## Au3As14 (P2_1/c)
ML-r2SCAN results
Tr(κL)/3 of the isotopically pure material at room temperature (BTE, r2SCAN functional): 0.46 W/mK

## amorphous B61Ba39 oxynitride with 47% N
ML-r2SCAN+rVV10 results
remark: a learned potential made the glass
formation energy per atom (E_form): -2.08 eV atom⁻¹